Machine-learning estimates, not calculations

I4/mmm HfH2(101) on I4/mmm SnF4(001) by ML-r²SCAN+rVV10 (remark: this method failed a lab check: work of separation) => ideal work of separation 2.15 J/m2
Fm-3m Co2MnSi(111) on R-3m Al4C3(0001) by ML-r²SCAN+rVV10 (remark: this method failed a lab check: work of separation) => ideal work of separation 2.22 J/m2
HfS3 (001)/TaON (100) interface by ML-r²SCAN+rVV10 => ideal work of separation 0.35 J/m2
Sc3InN (110)/Ir (100) interface by ML-r²SCAN+rVV10 => ideal work of separation 4.39 J/m2